Calculated results with some random noise added

wurtzite ZnO, nearest-neighbour pair of Cl at a site normally held by O and S occupying one O site / approximate HSE06 / binding energy (positive if they attract) (between neutral defects) -0.02 eV